Estimated by a model fitted to DFT

When Pm-3m SrTl(110) on Amm2 BaTiO3(010) is calculated with ML-r2SCAN+rVV10 (remark: this method failed a lab check: work of separation), the work of separation is 1.68 J/m².
When Pna2₁ MgSiN₂(010) on a R3̄c InF₃(101̄4) substrate is calculated with ML-r2SCAN+rVV10, the work of separation is 2.64 J/m².
We ran ML-r2SCAN+rVV10 on P2₁/m Bi₂In₄S₉(001) on a Pm3̄m KZnF₃(110) substrate and found that its work of separation is 0.84 J/m².
We ran ML-r2SCAN+rVV10 on Im3̄m Mo(100) on an I4̄ ZnIn₂Te₄(100) substrate (remark: this method failed a lab check: work of separation) and found that its work of separation is 2.03 J/m².
We ran ML-r2SCAN+rVV10 on Pbcn W₂C(010) on a Fd3̄m Ti₂C(111) substrate and found that its work of separation is 5.4 J/m².
When I4/mcm Pt3Ge(101) on Fm-3m Al(110) is calculated with ML-r2SCAN+rVV10, the work of separation is 3.53 J/m².
When Pm3̄m FeNi₃(100) on an I4̄2d CuInS₂(103) substrate is calculated with ML-r2SCAN+rVV10 (remark: this method failed a lab check: work of separation), the work of separation is 2.68 J/m².
When Fm3̄m LaMg₃(110) on a Pm3̄m TbMg(110) substrate is calculated with ML-r2SCAN+rVV10, the work of separation is 1.8 J/m².
When Pm-3m SrMg(110) on P4132 Nb3Al2C(100) is calculated with ML-r2SCAN+rVV10, the work of separation is 2.18 J/m².
We ran ML-r2SCAN+rVV10 on Fd3̄m LiZn(100) on a Pm3̄m TiTc(100) substrate and found that its work of separation is 3.34 J/m².
We ran ML-r2SCAN+rVV10 on Pmmn Ag3Sn(100) on I-42d AgGaS2(110) (remark: this method failed a lab check: work of separation) and found that its work of separation is 0.79 J/m².
We ran ML-r2SCAN+rVV10 on Tl(0001)/Mo₂C(111) (remark: this method has passed no lab check, and failed one on pairs that react) and found that its work of separation is 1.93 J/m².
We ran ML-r2SCAN+rVV10 on R-3m Ba2PCl(10-14) on Fm-3m PbTe(100) and found that its work of separation is 0.89 J/m².
When F4̄3m AlAs(111)A on a Fm3̄m CaF₂(111) substrate is calculated with ML-r2SCAN+rVV10, the work of separation is 1.04 J/m².
When Pm3̄m TmTl(110) on a Fm3̄m CoSi₂(111) substrate is calculated with ML-r2SCAN+rVV10, the work of separation is 2.56 J/m².
We ran ML-r2SCAN+rVV10 on Pm-3m Cu3Au(111) on R-3 ZnTiO3(0001) (remark: this method failed a lab check: work of separation) and found that its work of separation is 1.1 J/m².
When Im3̄m W(110) on a Fd3̄m PrPt₂(110) substrate is calculated with ML-r2SCAN+rVV10, the work of separation is 4.09 J/m².
We ran ML-r2SCAN+rVV10 on Fm3̄m Ni(111) on a Pnnm RuAs₂(101) substrate (remark: this method failed a lab check: work of separation) and found that its work of separation is 3.08 J/m².
When C2/m Pt3Si(11-1) on Fm-3m LiF(100) is calculated with ML-r2SCAN+rVV10 (remark: this method failed a lab check: work of separation), the work of separation is 0.39 J/m².
We ran ML-r2SCAN+rVV10 on Fd3̄m YPt₂(110) on a Fm3̄m Li₃Sb(110) substrate (remark: this method failed a lab check: work of separation) and found that its work of separation is 2.01 J/m².
We ran ML-r2SCAN+rVV10 on R-3 CaSnO3(01-12) on P63/mmc LiO(0001) and found that its work of separation is 1.18 J/m².
When I41md TaP(001) on Pm-3m TmAu(100) is calculated with ML-r2SCAN+rVV10, the work of separation is 3.76 J/m².
We ran ML-r2SCAN+rVV10 on P6₃/mmc MoS₂(0001) on a Cmcm InVO₄(010) substrate and found that its work of separation is 0.35 J/m².
We ran ML-r2SCAN+rVV10 on P6₃/mmc C(0001) on a Pm3̄m TiIr₃(111) substrate and found that its work of separation is 0.79 J/m².